Rough figures, taken from calculations and perturbed at random

Within approximate DFT-HSE06, a defect pair of sulfur substituting for oxygen and tungsten substituting for hafnium in monoclinic hafnium(IV) oxide (remark: S_O–W_Hf(+6) may not be converged; the host may rearrange around S_O–W_Hf(+6); a level of S_O–W_Hf may be missing) is found to have a binding energy (positive if they attract) (S_O(+4) + W_Hf(+2) → S_O–W_Hf(+6)) of -1.06 eV.
Within approximate DFT-HSE06, Te on Si's site next to interstitial O in diamond cubic Si [Fd-3m] is found to have a binding energy (positive if they attract) (Te_Si(+2) + O_i(0) → Te_Si–O_i(+2)) of 0.07 eV.
Within approximate DFT-HSE06, Ge on Ga's site next to In on Ga's site in wurtzite GaN [P63mc] is found to have a binding energy (positive if they attract) (Ge_Ga(+1) + In_Ga(0) → Ge_Ga–In_Ga(+1)) of 0.27 eV.
Within approximate DFT-HSE06, N on C's site next to interstitial N in 4H-SiC [P63mc] (remark: N_i can rearrange into a lower defect) is found to have a binding energy (positive if they attract) (N_C(+1) + N_i(+1) → N_C–N_i(+2)) of -0.57 eV.